This document contains no calculations or measurements, only machine-learned estimates of what each named method would give. Some random noise has been added.

With exchange and correlation described by surrogate HSE06, the pair binding strength (energy by which the neutral pair lies below its separate neutral constituents) for a single Nb atom replacing Ge adjacent to the Nb interstitial in SiGe is 1.37 eV.
In this work, the interface segregation energy (lowest-energy interface site minus semiconductor bulk site) for interstitial Na at the Mg/Si(001) interface (remark: an idealized interface) at the surrogate r2SCAN level is -0.3 eV.
With exchange and correlation described by surrogate r2SCAN+rVV10, the relaxed film-substrate work of separation for the In(101)/orthorhombic perovskite-type YAlO3(100) boundary decorated with an amount of Zr equivalent to 1.18 ML (remark: this method failed a lab check: a work of adhesion's change between two substrates) is about 2.64 J/m2.
Going by surrogate r2SCAN, the relaxed work of separation (impurity left on the energetically preferred surface) for the interface between Sn(100) and rhenium diboride-type ReB2(11-20) containing 6.2 F atoms per square nanometre (remark: not checked against measurements) should be 1.1 J/m².
The neutral-pair binding energy (positive when the pair is more stable than its separate neutral parts) that surrogate HSE06 assigns to a complex of Ba on the Ge sublattice and substitutional Br on the Si site at nearest-neighbour separation in SiGe (F-43m) is about 3.23 eV.
